Estimates, from a fitted model

# ML-estimated volume per atom [Å³]; ML-estimated bulk modulus [GPa]; ML-estimated coefficient of thermal expansion [10⁻⁶/K]; ML-estimated ΔH_f [eV/atom]; ML-estimated Debye temperature θ_D [kelvin]
TmAl2C2 = 12.75 153 8.1 -0.57 583
EuHgSn = 27.5 43.8 19.8 -0.63 174
SrLi$_6$O$_4$ = 10.01 78 19.5 -2.2 670
Fe0.6Sc1.4As2H2PbO10 = 12.04 86 7.9 -1.9 384
Na$_3$LaBi$_2$ = 30.1 31.9 23.6 -0.70 203
TlHf3Bi3O8F6 [C2/c] = 14.24 84 11.4 -2.8 272
Cs$_4$TbV$_2$ClO$_{11}$ = 19.70 32.6 26.7 -2.4 232
La$_{10}$HfTa$_5$Si$_6$C$_6$ = 20.9 106 7.4 -0.62 296
H$_{10}$CrTl$_2$N$_2$F$_2$ = 11.05 21.1 26.1 -0.56 219
Sr$_9$Fe$_5$O$_{18}$ = 13.17 137 12.4 -2.6 461
Cd$_2$P$_2$H$_{10}$CI$_2$O$_{11}$ = 12.59 26.4 21.6 -1.3 254
BaBeCl$_4$ = 26.3 26.6 26.0 -2.4 214
Y$_6$BeH$_8$SeO$_{17}$ = 10.82 94 12.0 -2.5 467
NaCa2Cu3O6 = 11.92 95 14.9 -1.8 420
K$_2$Mn$_{0.97}$Ba$_{0.03}$SO$_4$F$_3$ = 15.07 34.1 23.9 -2.4 292
Sr$_2$VAs$_2$O$_9$ = 14.02 72 9.9 -2.4 391